| formula | symmetry | system | functional | remark | result |
|---|---|---|---|---|---|
| ordered Mg₀.₂₅Zn₀.₇₅Te | #215 | Mgᵢ diffusion, ion charge: 2, path: the easiest | ML-HSE06 on a learned potential's paths | - | diffusion energy barrier 0.61 eV |
| Pd₂Ga/AlGaAs₂(110) interface | - | - | ML-r²SCAN | - | interfacial energy σ 0.84 J/m2 |
| amorphous MoNiP (atomic ratio Mo:Ni:P = 39:38:23) | - | - | ML-r²SCAN | a learned potential made the glass; the modulus is about 15% above a fully relaxed glass's | Young's modulus of elasticity 170 GPa |
| amorphous GeTeSe (atomic ratio Ge:Te:Se = 7:36:57) | - | - | ML-r²SCAN+rVV10 | a learned potential made the glass | density 4.88 g/cc |